A machine-learned model estimated all of the following values to approximate the stated functional; they are not calculations or measurements. Some random noise has been added.

In surrogate hybrid DFT (HSE06), the pairing energy for neutral defects (> 0 is attractive) associated with a pair made of a substitutional boron impurity at the zinc site and a substitutional yttrium impurity at the zinc site in zinc-blende ZnS (F-43m, no. 216) is about 0.7 eV.
The surrogate DFT (r2SCAN) interfacial dopant segregation energy for In occupying one Ge site at the plane of contact between Zr2Si and Ge(001) (remark: an idealized interface) is -0.7 eV.
Method: surrogate r2SCAN+rVV10; property: work of separation (relaxed, with the impurity staying on whichever surface gives the lower energy); structure: an overlayer of Pd(001) on Sr-terminated SrHfO3(101) (orthorhombic perovskite structure) with Cl at 12.1 atoms per nm² at the buried interface (remark: this method failed a lab check: a work of adhesion's change between two substrates); value: about 1.42 J/m².
Property: binding energy for neutral pair from neutral constituents (positive means attraction); system: the N–Cr complex (N$_{Te}$–Cr$_{i}$) in zinc-blende cadmium(II) telluride (F$\bar{4}$3m); surrogate hybrid DFT (HSE06) value: 2.83 eV.
The surrogate DFT (r2SCAN) interface segregation energy for the Ga_Ge substitutional defect placed at the Ni2Ge-on-Ge(110) interface (remark: an idealized interface) is about -0.5 eV.
Going by surrogate hybrid DFT (HSE06), the binding energy Eb (neutral defects, positive means attraction) for an oxygen–yttrium defect pair (O_Ge–Y_Ge) in diamond-cubic germanium should be 3.3 eV.
Result for a complex of substitutional Hf on the Mo site and the Mo vacancy at nearest-neighbour separation in 1L-MoSe2, surrogate hybrid DFT (HSE06) level, neutral binding energy (referenced to the two isolated neutral defects, positive if pairing is favoured): 0.7 eV.
